Properties predicted by machine learning for real and hypothetical materials.

film of V$_2$AlC on 4H-SiC (000$\bar{1}$) by ML-r2SCAN with HSE06 band edges (remark: this method failed a lab check) -> barrier height Φ$_{Bn}$ 0.69 eV
TiNi2Ga on c-BN(001) by ML-r2SCAN with HSE06 band edges (remark: this method failed a lab check) -> barrier height Φ$_{Bn}$ 3.08 eV
film of AuSn on β-Ga$_2$O$_3$ (001) by ML-r2SCAN with HSE06 band edges (remark: this method failed a lab check) -> barrier height Φ$_{Bn}$ 0.93 eV
film of LaIr$_5$ on InAlAs$_2$ (001) by ML-r2SCAN with HSE06 band edges (remark: this method failed a lab check) -> barrier height Φ$_{Bn}$ 0.37 eV
ZrSi2 on GaN(0001) by ML-r2SCAN with HSE06 band edges (remark: this method failed a lab check) -> barrier height Φ$_{Bn}$ 0.53 eV
film of MgAg on 3C-SiC (001) by ML-r2SCAN with HSE06 band edges (remark: this method failed a lab check) -> barrier height Φ$_{Bn}$ 0.48 eV
LaIr5 on O-terminated diamond(001) by ML-r2SCAN with HSE06 band edges (remark: this method failed a lab check) -> barrier height Φ$_{Bn}$ 3.58 eV
film of TiPdGe on β-Ga$_2$O$_3$ (100) by ML-r2SCAN with HSE06 band edges (remark: this method failed a lab check) -> barrier height Φ$_{Bn}$ 0.20 eV
film of PdCu on AlGaAs$_2$ (001) by ML-r2SCAN with HSE06 band edges (remark: this method failed a lab check) -> barrier height Φ$_{Bn}$ 0.95 eV
film of HfNi$_2$Si$_2$ on Ga$_2$AsP (110) by ML-r2SCAN with HSE06 band edges (remark: this method failed a lab check) -> barrier height Φ$_{Bn}$ 1.02 eV
ZrNi3 on GaAs(110) by ML-r2SCAN with HSE06 band edges (remark: this method failed a lab check) -> barrier height Φ$_{Bn}$ 0.51 eV
film of Ti$_3$Ga on Si (001), with segregated La by ML-r2SCAN with HSE06 band edges (remark: this method failed a lab check) -> barrier height Φ$_{Bn}$ 0.22 eV
film of Be on diamond (001) by ML-r2SCAN with HSE06 band edges (remark: this method failed a lab check) -> barrier height Φ$_{Bn}$ 4.46 eV
film of RhGa on Ge (111) by ML-r2SCAN with HSE06 band edges (remark: this method failed a lab check) -> barrier height Φ$_{Bn}$ 0.65 eV
film of ScGe on GaAs (110) by ML-r2SCAN with HSE06 band edges (remark: this method failed a lab check) -> barrier height Φ$_{Bn}$ 0.47 eV
film of TiSb$_2$ on ZnSe (001) by ML-r2SCAN with HSE06 band edges (remark: this method failed a lab check) -> barrier height Φ$_{Bn}$ 1.02 eV
film of Y$_2$Au on AlGaN$_2$ (000$\bar{1}$) by ML-r2SCAN with HSE06 band edges (remark: this method failed a lab check) -> barrier height Φ$_{Bn}$ 1.74 eV
film of LaRh$_3$ on N-terminated diamond (001) by ML-r2SCAN with HSE06 band edges (remark: this method failed a lab check) -> barrier height Φ$_{Bn}$ 3.42 eV
film of HfNi$_2$Ga on Si (110) by ML-r2SCAN with HSE06 band edges (remark: this method failed a lab check) -> barrier height Φ$_{Bn}$ 0.43 eV
film of Sc$_2$Sb on AlGaN$_2$ (0001) by ML-r2SCAN with HSE06 band edges (remark: this method failed a lab check) -> barrier height Φ$_{Bn}$ 0.92 eV
YAg on AlGaN2(000-1) by ML-r2SCAN with HSE06 band edges (remark: this method failed a lab check) -> barrier height Φ$_{Bn}$ 1.61 eV
film of WRh$_3$ on Si (110) by ML-r2SCAN with HSE06 band edges (remark: this method failed a lab check) -> barrier height Φ$_{Bn}$ 0.62 eV
HfAl3 on diamond(001) by ML-r2SCAN with HSE06 band edges (remark: this method failed a lab check) -> barrier height Φ$_{Bn}$ 4.14 eV
film of Y$_2$C on ZnO (000$\bar{1}$) by ML-r2SCAN with HSE06 band edges (remark: this method failed a lab check) -> barrier height Φ$_{Bn}$ -0.04 eV
film of VH$_2$ on SiGe (001) by ML-r2SCAN with HSE06 band edges (remark: this method failed a lab check) -> barrier height Φ$_{Bn}$ 0.62 eV
film of TiSe on Si (001), with segregated Al by ML-r2SCAN with HSE06 band edges (remark: this method failed a lab check) -> barrier height Φ$_{Bn}$ 0.55 eV
film of HfW$_2$ on BeTe (110) by ML-r2SCAN with HSE06 band edges (remark: this method failed a lab check) -> barrier height Φ$_{Bn}$ 1.39 eV
film of YNi$_3$ on InGaP$_2$ (001) by ML-r2SCAN with HSE06 band edges (remark: this method failed a lab check) -> barrier height Φ$_{Bn}$ 0.51 eV
film of TaPd$_3$ on GaN (0001) by ML-r2SCAN with HSE06 band edges (remark: this method failed a lab check) -> barrier height Φ$_{Bn}$ 0.94 eV
film of Pt$_2$Si on GaN (000$\bar{1}$) by ML-r2SCAN with HSE06 band edges (remark: this method failed a lab check) -> barrier height Φ$_{Bn}$ 1.02 eV
film of ZrTe$_3$ on 4H-SiC (000$\bar{1}$) by ML-r2SCAN with HSE06 band edges (remark: this method failed a lab check) -> barrier height Φ$_{Bn}$ 1.76 eV
film of HfGe$_2$ on H-terminated diamond (001) by ML-r2SCAN with HSE06 band edges (remark: this method failed a lab check) -> barrier height Φ$_{Bn}$ 4.77 eV